Machine-learning estimates, not calculations

{"compound": "hexagonal AuSn(10-10)/orthorhombic Zr2Se(010) junction", "method": "estimated r²SCAN+rVV10", "interfacial work of separation [J m⁻²]": 2.16}
{"compound": "hexagonal CdS(11-20)/orthorhombic TiP2S6(110) junction", "method": "estimated r²SCAN+rVV10", "interfacial work of separation [J m⁻²]": 0.26}
{"compound": "orthorhombic Cu3Sn(021)/orthorhombic KCuO2(010) junction", "method": "estimated r²SCAN+rVV10", "remark": "this method failed a lab check: work of separation", "interfacial work of separation [J m⁻²]": 0.74}
{"compound": "orthorhombic PbCl2(001)/zinc-blende AlSb(111)A junction", "method": "estimated r²SCAN+rVV10", "interfacial work of separation [J m⁻²]": 0.89}
{"compound": "hcp Os(0001)/rhombohedral Bi(01-12) junction", "method": "estimated r²SCAN+rVV10", "interfacial work of separation [J m⁻²]": 2.68}
{"compound": "rhombohedral Bi2Se3(0001)/delafossite CuCrO2(1-102) junction", "method": "estimated r²SCAN+rVV10", "interfacial work of separation [J m⁻²]": 0.45}
{"compound": "Pnma SrNbO3(100) on F-43m YNiSb(110)", "method": "estimated r²SCAN+rVV10", "remark": "this method failed a lab check: work of separation", "interfacial work of separation [J m⁻²]": 1.7}
{"compound": "fcc Rh(111)/tetragonal Hf3Te2(001) junction", "method": "estimated r²SCAN+rVV10", "interfacial work of separation [J m⁻²]": 1.56}